Neural-network predictions

Task: estimate the ML-r²SCAN result for a (100)-oriented surface of tetragonal Mg$_{2}$AlSbN$_{4}$ (space group I-4).
Answer: ionisation energy 4.8 eV

Q: What does ML-r²SCAN+rVV10 give for a (010)-oriented surface of orthorhombic La$_{3}$YSe$_{6}$ (space group Pnnm)?
A: The ionisation energy is 5.4 eV.

Task: estimate the ML-r²SCAN result for a (101)-oriented surface of monoclinic Al$_{2}$SiO$_{5}$ (space group Pm).
Answer: ionisation energy 7.8 eV

Task: estimate the ML-r²SCAN result for a (011)-oriented surface of orthorhombic Ru$_{3}$AcO$_{7}$ (space group Cmcm).
Answer: ionisation energy 4.6 eV

Q: What does ML-r²SCAN+rVV10 give for a (0001)-oriented surface of rhombohedral LiPrS$_{2}$ (space group R-3m) (remark: 4f levels left out)?
A: The ionisation energy is 5.2 eV.

Task: estimate the ML-r²SCAN result for a (010)-oriented surface of triclinic CsSrBiTeO$_{6}$ (space group P-1).
Answer: ionisation energy 4.6 eV

Task: estimate the ML-r²SCAN+rVV10 result for a (010)-oriented surface of triclinic Ga$_{2}$O$_{2}$NF$_{5}$ (space group P-1).
Answer: ionisation energy 8.2 eV

Q: What does ML-r²SCAN give for a (011)-oriented surface of monoclinic BiPO$_{4}$ (space group P2$_{1}$/c)?
A: The ionisation energy is 7.5 eV.